BiTaCoRu (P2/c); ML-r2SCAN; reflectivity at 650 nm: 53 %
ZrRhPdZn (F-43m); ML-r2SCAN; reflectivity at 650 nm: 42 %
Ru<sub>3</sub>Au<sub>2</sub>Pt (C2/m); ML-r2SCAN; reflectivity at 650 nm: 76 %
Mg<sub>6</sub>Co<sub>6</sub>Cu<sub>6</sub>Ni<sub>2</sub>As<sub>3</sub>P<sub>3</sub> (P4/nmm); ML-r2SCAN; reflectivity at 650 nm: 51 %
SrEuNb<sub>2</sub>CuSe<sub>8</sub> (R-3m); ML-r2SCAN+rVV10; reflectivity at 650 nm: 29 %
Co<sub>3</sub>Pt<sub>3</sub>Ge (R-3m); ML-r2SCAN; reflectivity at 650 nm: 63 %
SrNbGa<sub>2</sub> (Cmcm); ML-r2SCAN; reflectivity at 650 nm: 50 %
tetragonal NdPd₄B₄ (P4₂/nmc); ML-r2SCAN; reflectivity at 650 nm: 54 %
Mg<sub>6</sub>Ir<sub>2</sub>Ni (P-3m1); ML-r2SCAN; reflectivity at 650 nm: 60 %
MgPbP (R-3m); ML-r2SCAN; reflectivity at 650 nm: 35 %
Zr4InGaC2 (P-6m2); ML-r2SCAN; reflectivity at 650 nm: 50 %
FeNi6Ge (Fm-3m); ML-r2SCAN; reflectivity at 650 nm: 69 %
V<sub>6</sub>Ta<sub>5</sub>Al (Immm); ML-r2SCAN; reflectivity at 650 nm: 59 %
Y5AgTi4 (P4/mmm); ML-r2SCAN; reflectivity at 650 nm: 54 %
TaCo<sub>3</sub>Zn<sub>2</sub> (P4/mmm); ML-r2SCAN; reflectivity at 650 nm: 54 %
Ti3RuIr2 (P-3m1); ML-r2SCAN; reflectivity at 650 nm: 50 %
Zr<sub>3</sub>SiPd<sub>2</sub>Zn<sub>3</sub> (P-62m); ML-r2SCAN; reflectivity at 650 nm: 57 %
Ca<sub>20</sub>Y<sub>4</sub>AlAu<sub>7</sub> (Cmc2<sub>1</sub>); ML-r2SCAN; reflectivity at 650 nm: 64 %
MgAl<sub>3</sub>Pt<sub>3</sub>C<sub>3</sub> (R3m); ML-r2SCAN; reflectivity at 650 nm: 45 %
HfSnS (P4/nmm); ML-r2SCAN; reflectivity at 650 nm: 48 %
Y<sub>4</sub>ZrOS<sub>2</sub> (P2/m); ML-r2SCAN; reflectivity at 650 nm: 47 %
Ba4IrPS2 (P2/m); ML-r2SCAN+rVV10; reflectivity at 650 nm: 27 %
Ca<sub>2</sub>IrIn<sub>6</sub> (P-3m1); ML-r2SCAN; reflectivity at 650 nm: 67 %
Ca<sub>4</sub>Ge<sub>3</sub>Bi<sub>6</sub>F<sub>3</sub> (Immm); ML-r2SCAN+rVV10; reflectivity at 650 nm: 48 %
In<sub>12</sub>Cr (R-3m); ML-r2SCAN; reflectivity at 650 nm: 82 %
Ca<sub>3</sub>VB<sub>6</sub>C<sub>7</sub> (Cm); ML-r2SCAN; reflectivity at 650 nm: 31 %
In8CoSn2Pt (Cm); ML-r2SCAN; reflectivity at 650 nm: 69 %
PbRhPdZn<sub>2</sub> (R3m); ML-r2SCAN; reflectivity at 650 nm: 57 %
YIrIn<sub>4</sub>Ga (P4/mmm); ML-r2SCAN; reflectivity at 650 nm: 59 %
CaCoPt<sub>5</sub>Sb (P4/mmm); ML-r2SCAN; reflectivity at 650 nm: 62 %
Sc2PdSn (Fm-3m); ML-r2SCAN; reflectivity at 650 nm: 41 %
PdAlTe<sub>4</sub> (C2/m); ML-r2SCAN+rVV10; reflectivity at 650 nm: 63 %